Estimated by a model fitted to DFT

silicon, mobile interstitial Sn, q = +1 by ML-estimated HSE06 -> kinetic barrier to long-range diffusion 1.1 eV
La2O3 (space group P-3m1), As_O with a neighbouring V_O carrying total charge +1, hexagonal by ML-r2SCAN -> energy barrier for diffusion (excluding formation) 1.97 eV
BeO (space group P63mc), Ru migration by the interstitial mechanism, wurtzite, charge +1 by ML-predicted r2SCAN -> rate-limiting migration barrier 1.21 eV
ZrO2 (space group P42/nmc), Ca in interstitial configuration in the +2 charge state, tetragonal by ML-predicted r2SCAN -> kinetic barrier to long-range diffusion 2.03 eV
zinc-blende ZnS, As interstitial [-1] by estimated r2SCAN -> migration barrier 0.75 eV
GaN, Cd on the Ga site paired with a Ga vacancy [-4], wurtzite by surrogate r2SCAN -> kinetic barrier to long-range diffusion 2.17 eV
3C-SiC, Li(Si) diffusing via V(Si) [-1] by ML-r2SCAN -> migration energy 4.27 eV
CdTe (space group F-43m), Ge(i) in the +4 charge state, zinc-blende by ML-estimated r2SCAN -> rate-limiting migration barrier 1.24 eV
Si3N4, diffusing Fe interstitials, q = +2, β-phase by ML-predicted r2SCAN -> rate-limiting migration barrier 0.32 eV
C, +3 state of diffusing B interstitials, diamond-cubic by ML-estimated r2SCAN -> migration barrier 1.37 eV
SiO2 (space group P3221), interstitial I atom carrying total charge -1, α-quartz by ML-predicted r2SCAN -> hopping barrier for long-range diffusion 0.35 eV
ZnO (space group P63mc), interstitial F diffusion, wurtzite, charge +1 by surrogate HSE06 -> activation energy for migration 1.69 eV
TaC, vacancy-assisted Ca on C sites (with V_C), rock-salt by surrogate r2SCAN -> migration barrier 5.51 eV
YOF (space group R-3m), Fe_Y–V_Y pair in charge state -3, rhombohedral by ML-r2SCAN -> activation energy for migration 2.78 eV
ZrSiO4, interstitial Be atom with charge +2, zircon-type by ML-predicted r2SCAN -> migration enthalpy 0.35 eV
TiN (space group Fm-3m), silicon migration by the vacancy mechanism, rock-salt, on N's site, paired with a vacancy of N by surrogate r2SCAN -> migration barrier 4 eV
GeO2, interstitially diffusing Mn in the 0 charge state, rutile by estimated HSE06 -> migration barrier 0.33 eV
Ag (space group Fm-3m), Pt migration by the vacancy mechanism, fcc, on Ag's site, paired with a vacancy of Ag by surrogate r2SCAN -> hopping barrier for long-range diffusion 0.89 eV
orthorhombic NiSi, vacancy-mediated Sc_Si (V_Si partner) by ML-estimated r2SCAN -> hopping barrier for long-range diffusion 1.91 eV
HfZrO4 (space group Pc), Cr(i) [+1], ordered ferroelectric by estimated r2SCAN -> migration barrier 2.18 eV
GaP (space group F-43m), -1 state of interstitial Br atoms, zinc-blende by ML-estimated HSE06 -> migration barrier 0.9 eV
zinc-blende BAs, interstitial Br atom, q = +3 by ML-HSE06 -> diffusion barrier 2.39 eV
rock-salt MgO, Be interstitial in charge state 0 by ML-estimated r2SCAN -> rate-limiting migration barrier 1.61 eV
Al2O3 (space group R-3c), Sb hopping via vacancies, corundum, on Al's site, paired with a vacancy of Al, charge -1 by surrogate r2SCAN -> long-range migration barrier 2.79 eV